{"formula": "Sc6MnIn2", "sg": "#189", "xc": "ML-r2SCAN", "elastic stiffness constant C33 [GPa]": 88}